Compound; Symmetry; Case; Theory; Result
CuPd(110) deposited on KBr(001); -; -; ML-r2SCAN+rVV10 with HSE06 band edges; n-type Schottky barrier height 2.36 eV
Cs8V12Ge3Te2S10O24; F-43m, No. 216; -; ML-r2SCAN and PBEsol+U; high-frequency dielectric constant 4.48
Td-WTe2/1L WSSe (S side down); -; -; ML-r2SCAN+rVV10; unrelaxed work of adhesion 0.26 J m-2
ZrAgCo2; Pmmn, No. 59; -; ML-HSE; predicted band gap 0.00 eV
Ti2AgAu3; R-3m, No. 166; -; ML-r²SCAN; shear modulus 46.5 GPa
FeB4 contact on AlN(0001); -; -; ML-r²SCAN; interfacial energy σ 2.30 J m-2
divanadium carbide (V2C); P-3m1, No. 164; (01-12) facet; ML-r²SCAN; surface energy γ 3.00 J m-2
β-Ba2TiO4(001)/rhombohedral TlBiTe2(10-14) heterointerface; -; -; ML-r2SCAN+rVV10 with HSE06 band edges; valence band offset ΔE_v (positive if lower in TlBiTe2) -2.27 eV